ML estimates for real and hypothetical materials (not simulated directly).

compound  symmetry  theory  resistivity × MFP along the best axis [×10⁻¹⁶ Ω m²]
Fe7Al8  C2/m  ML-r²SCAN  19.2
FeNi3Y2  P4/mmm  ML-r²SCAN  12.2
Y5VSb2  I4/mcm  ML-r²SCAN  29.9
Ca3CuSi3  C2/m  ML-r²SCAN  20.6
IrPdAs4  P2/m  ML-r²SCAN  15.7
Sr2NdZrO6  C2/m  ML-r²SCAN  33.4
Sc3ZnAl3  C2/m  ML-r²SCAN  17.1
Y6AlAs2Te3  C2/m  ML-r2SCAN+rVV10  29.4
Sn4Sb4Te9N3  P63/mmc  ML-r2SCAN+rVV10  49.2
ScIn2Fe3Ni6Pd6  Cmmm  ML-r²SCAN  12.8
Sc5S  C2/c  ML-r²SCAN  25.6
Y2Rh3Si  R-3m  ML-r²SCAN  8.5
Dy6Y18Al9Tl3As8Se4  Pmmm  ML-r2SCAN+rVV10  32.4
ZnZr2N  R3m  ML-r²SCAN  14.3
CsSr2Ca2InAu6  Cmcm  ML-r²SCAN  19.0
Y7SnBi4Au4  Pmm2  ML-r2SCAN+rVV10  23.5